Estimated by a model fitted to DFT

ML-predicted r²SCAN+rVV10 gives Ca (001)/antifluorite-structured Na2O (110) (remark: this method failed a lab check: a work of adhesion's change between two substrates) a work of separation of 1.01 J m-2.
ML-predicted r²SCAN+rVV10 gives the Mo2N (101)/Pd4S (100) interface a work of separation of 4.55 J m-2.